{"formula": "Ba2ZnGe", "sg": "P21/m", "xc": "ML-r²SCAN", "elastic modulus c66 [GPa]": 18.7}
{"formula": "Y3ScMg12", "sg": "P4/mmm, tetragonal", "xc": "ML-r²SCAN", "DFT+SOC formation energy [eV atom⁻¹]": -0.08}
{"formula": "ZrIrAs", "sg": "P-62m, hexagonal", "xc": "ML-r²SCAN", "Re(ε) at 633 nm": 11.0}
{"formula": "InGaAg2Se4", "sg": "C2", "xc": "ML-r2SCAN shifted to the HSE06 gap", "static refractive index n(0)": 2.72}